Task: estimate the ML-r2SCAN+rVV10 result for C₁₁H₉ClLu₄OS₂ in No. 2.
Answer: conduction-band effective mass 3.3 m0

Q: What does ML-r2SCAN, over all directions give for HgCd2SeS2 in Imma?
A: The conduction-band effective mass is 0.100 m0.